Predictions of a model fitted to DFT for real and hypothetical materials (not calculations)

compound & method & remark & effective work function [eV] \\
\hline
largely disordered Sc$_{3}$Os–a-HfO$_{2}$ interface, with 7 O/nm² at the interface & ML-r²SCAN & a learned potential made the glass; this method failed a lab check & 3.4 \\
largely disordered BaRe–a-HfSiO$_{4}$ interface & ML-r²SCAN & a learned potential made the glass; this method failed a lab check & 3.5 \\
Ti3Ag on amorphous HfO2 & ML-r²SCAN & a learned potential made the glass; this method failed a lab check & 3.6 \\
Ag3Ti on amorphous HfO2 with 7 O/nm² between them & ML-r²SCAN & a learned potential made the glass; this method failed a lab check & 4.5 \\
crystalline NbTiN2 on amorphous HfSiO4 & ML-r²SCAN & a learned potential made the glass; this method failed a lab check & 3.9 \\
crystalline WAlN$_{2}$–a-HfSiO$_{4}$ interface & ML-r²SCAN & a learned potential made the glass; this method failed a lab check & 4.3 \\
largely disordered TiZr–a-ZrO$_{2}$ interface & ML-r²SCAN & a learned potential made the glass; this method failed a lab check & 3.6 \\
crystalline Nb3VN4 on amorphous Al2O3 with 4.5 O/nm² between them & ML-r²SCAN & a learned potential made the glass; this method failed a lab check & 5.3 \\
largely disordered La–a-Al$_{2}$O$_{3}$ interface & ML-r²SCAN & a learned potential made the glass; this method failed a lab check & 3.4 \\
Pt3Cr on amorphous Al2O3 & ML-r²SCAN & a learned potential made the glass; this method failed a lab check & 5.1 \\
Pb$_{3}$Ir–a-SiO$_{2}$ interface & ML-r²SCAN & a learned potential made the glass; this method failed a lab check & 3.9 \\
AlNb on amorphous Al2O3 & ML-r²SCAN & a learned potential made the glass; this method failed a lab check & 3.8 \\
LaV–a-HfO$_{2}$ interface & ML-r²SCAN & a learned potential made the glass; this method failed a lab check & 3.3 \\
largely disordered WIr on amorphous HfO2 with 2 O/nm² between them & ML-r²SCAN & a learned potential made the glass; this method failed a lab check & 4.5 \\
Ta$_{3}$Ga–a-SiO$_{2}$ interface & ML-r²SCAN & a learned potential made the glass; this method failed a lab check & 4.2 \\
Hf$_{3}$Sc–a-ZrO$_{2}$ interface & ML-r²SCAN & a learned potential made the glass; this method failed a lab check & 3.7 \\
crystalline WZr–a-ZrO$_{2}$ interface & ML-r²SCAN & a learned potential made the glass; this method failed a lab check & 3.6 \\
Cr3Ru on amorphous ZrO2 with 4.5 O/nm² between them & ML-r²SCAN & a learned potential made the glass; this method failed a lab check & 4.4 \\
ReV on amorphous HfO2 & ML-r²SCAN & a learned potential made the glass; this method failed a lab check & 3.9 \\
IrSc–a-Al$_{2}$O$_{3}$ interface, with 4.5 O/nm² at the interface & ML-r²SCAN & a learned potential made the glass; this method failed a lab check & 4.0 \\
largely disordered CaMo–a-ZrO$_{2}$ interface & ML-r²SCAN & a learned potential made the glass; this method failed a lab check & 3.5 \\
Nb$_{3}$Sb–a-HfO$_{2}$ interface & ML-r²SCAN & a learned potential made the glass; this method failed a lab check & 3.9 \\
crystalline Ta3Mo on amorphous SiO2 & ML-r²SCAN & a learned potential made the glass; this method failed a lab check & 4.1 \\
Pt$_{3}$Mg–a-ZrO$_{2}$ interface & ML-r²SCAN & a learned potential made the glass; this method failed a lab check & 4.6 \\